NdYSc2MoO9 (Cmcm) was studied in ML-r2SCAN meta-GGA, where its formation energy per atom equals -3.36 eV per atom.